These calculated values have been blurred a little, so none is exact

monoclinic HfZrO4 [Pc, no. 7], Ga_Hf defect, ordered arrangement of the alloy atoms by approximate HSE (remark: the host may rearrange around Ga_Hf(+1)) => (+/0) defect level above the top of the valence band 0.6 eV
wurtzite AlN [P6_3mc, no. 186], Zr_Al-Be_Al pair by approximate HSE => (+/0) defect level above the top of the valence band 0.36 eV
β-Ga2O3, S_O-C_O pair by approximate HSE (remark: at or just beyond a band edge in HSE06) => (0/2-) defect level above the top of the valence band 4.68 eV
c-Si, C_i-Bi_Si pair by approximate HSE (remark: the host may rearrange around Bi_Si–C_i(0); the host may rearrange around Bi_Si–C_i(-1)) => (0/-) defect level above the top of the valence band 0.78 eV
monoclinic ZrO2 [P2_1/c, no. 14], F_i-Nb_Zr pair by approximate HSE (remark: Nb_Zr–F_i(+2) can rearrange into a lower defect; Nb_Zr–F_i(+2) is lower with its parts further apart; Nb_Zr–F_i can rearrange into a lower defect; the host may rearrange around Nb_Zr–F_i(+2)) => (2+/+) defect level above the top of the valence band 0.55 eV
wurtzite ZnO [P6_3mc, no. 186], H_i-Al_Zn pair by approximate HSE (remark: at or just beyond a band edge in HSE06) => (2+/0) defect level above the top of the valence band 2.2 eV
wurtzite GaN [P6_3mc, no. 186], Zn_Ga-Mn_Ga pair by approximate HSE => (-/2-) defect level above the top of the valence band 2.3 eV
alpha-Al2O3 [R-3c], C on O's site next to La on Al's site by approximate HSE (remark: the host may rearrange around C_O–La_Al(+2)) => (2+/0) defect level above the top of the valence band 3.47 eV
InGaZnO4 [P2/m], Al on Ga's site next to interstitial O, an ordered alloy by approximate HSE => (2+/+) defect level above the top of the valence band 0.63 eV
ferroelectric orthorhombic HfO2, V_O-N_O pair by approximate HSE (remark: N_O–v_O(+5) may not be converged; a level of N_O–v_O may be missing) => (5+/3+) defect level above the top of the valence band 1.45 eV
hexagonal La2O3 [P-3m1], Hf on La's site next to interstitial O by approximate HSE => (+/-) defect level above the top of the valence band 1.92 eV
zinc-blende AlAs [F-43m], interstitial H next to interstitial H by approximate HSE (remark: at or just beyond a band edge in HSE06) => (0/2-) defect level above the top of the valence band 2.23 eV